{"formula": "monoclinic Mg3Ga3N5 (001)", "sg": "No. 15", "case": "from the bulk band edges", "xc": "ML-r2SCAN", "EA [eV]": 2.65}